Machine-learning estimates, not calculations

{"formula": "3C-SiC", "sg": "F-43m", "case": "Ba on Si's site next to C on Si's site", "xc": "estimated HSE06 hybrid DFT", "remark": "shallow levels aren't counted", "charge-state transition level (2+/1+) referenced to the VBM [eV]": 0.1}
{"formula": "o-hafnium(IV) oxide", "sg": "Pca2_1, #29", "case": "(W_Hf + Lu_Hf) complex", "xc": "ML-HSE06 hybrid DFT", "remark": "shallow levels aren't counted", "charge-state transition level (1−/2−) referenced to the VBM [eV]": 4.98}
{"formula": "monoclinic zirconium(IV) oxide", "sg": "P2_1/c, #14", "case": "(N_O + As_O) complex", "xc": "ML-HSE06 hybrid DFT", "remark": "shallow levels aren't counted", "charge-state transition level (4+/2+) referenced to the VBM [eV]": 2.11}
{"formula": "α-aluminum(III) oxide", "case": "(Na_Al + Na_Al) complex", "xc": "ML-predicted HSE06 hybrid DFT", "remark": "shallow levels aren't counted", "charge-state transition level (1+/0) referenced to the VBM [eV]": 0.59}